Machine-learning estimates, not calculations

| formula | space group | case | functional | remark | result |
|---|---|---|---|---|---|
| alpha-Al2O3 | - | defect pair of Al-site C and an interstitial C atom (C_Al–C_i) | ML-predicted hybrid DFT (HSE06) | shallow levels aren't counted | transition level above valence band (+2/+1) 2.67 eV |
| alpha-quartz SiO2 | P3221 | Al on Si's site next to Be on Si's site | ML-predicted hybrid DFT (HSE06) | - | binding energy (positive if they attract) (between neutral defects) 1.42 eV |
| monoclinic ZrO2 | #14 | defect pair of an interstitial F atom and an interstitial vanadium atom | surrogate hybrid DFT (HSE06) | shallow levels aren't counted | transition level above valence band (+3/+2) 0.57 eV |
| BN | F-43m | La migration by the interstitial mechanism, zinc-blende, charge +3 | surrogate hybrid DFT (HSE06) | - | migration barrier 3.1 eV |
| diamond-cubic Si | #227 | Si-vacancy-assisted migration of Si-site Nb, singly positive | ML-DFT (r2SCAN) | - | migration barrier 2.05 eV |
| beta-Ga2O3 | C2/m | La on Ga's site next to N on O's site | ML-predicted hybrid DFT (HSE06) | - | binding energy (positive if they attract) (La_Ga(0) + N_O(+3) → La_Ga–N_O(+3)) -0.09 eV |
| InGaZnO4 | P2/m | Ag on In's site next to Al on Zn's site, an ordered alloy | surrogate hybrid DFT (HSE06) | shallow levels aren't counted | transition level below conduction band (0/-1) 1.87 eV |
| wurtzite GaN | #186 | defect pair of Ga-site Hf and Ga-site Ti (HfGa–TiGa) | ML-predicted hybrid DFT (HSE06) | - | binding energy (positive if they attract) (Hf_Ga(+1) + Ti_Ga(0) → Hf_Ga–Ti_Ga(+1)) 0.18 eV |